Estimated by a model fitted to DFT

formula  theory  remark  work of separation [J m⁻²]
P63/mmc MnSb(10-10) on Pnma YCuS2(100)  ML-r2SCAN+rVV10  this method failed a lab check: work of separation  0.6
rhombohedral La4Ti3O12(0001)/hexagonal GaS(0001)  ML-r2SCAN+rVV10  -  0.4